Surrogate-model predictions for known or invented materials.

[ML-r²SCAN] Zr2IrN (space group Cmcm): free-carrier plasma energy without interband screening = 4.12 eV
[ML-r2SCAN+rVV10] thallium selenide (Tl3Se) (space group R-3m, No. 166): free-carrier plasma energy without interband screening = 3.51 eV
[ML-r²SCAN] WRe (space group P-1): free-carrier plasma energy without interband screening = 6.15 eV
[ML-r²SCAN] Hf2Co3Pd11Pt2Rh12Au6 (space group Cm, No. 8): free-carrier plasma energy without interband screening = 3.88 eV
[ML-r²SCAN] tin iridium telluride (SnIr3Te5) (space group P2/m, No. 10): free-carrier plasma energy without interband screening = 2.39 eV
[ML-r²SCAN] Chevrel MgMo6S8: free-carrier plasma energy without interband screening = 1.73 eV
[ML-r²SCAN] MgHfNiRh (space group F-43m): free-carrier plasma energy without interband screening = 5.63 eV
[ML-r²SCAN] Y5Ga3 (space group P63/mcm): free-carrier plasma energy without interband screening = 1.74 eV
[ML-r2SCAN+rVV10] As3S2Se2 (space group C2/m, No. 12): free-carrier plasma energy without interband screening = 3.32 eV
[ML-r²SCAN] Nb2Te2O (space group P21/m, No. 11): free-carrier plasma energy without interband screening = 1.99 eV
[ML-r²SCAN] Ca2Mn6Al7ZnSn2 (space group Pmn21, No. 31): free-carrier plasma energy without interband screening = 2.18 eV
[ML-r²SCAN] CoBi3Te6Rh7 (space group R-3m, No. 166): free-carrier plasma energy without interband screening = 2.59 eV